compound, symmetry, functional, ε∞
Cr1 O6 Sc2 V1, R3, ML-DFT-HSE06, 4.57
Mn1 Ni1 O4 Zn1, C2/c, ML-DFT-HSE06, 5.31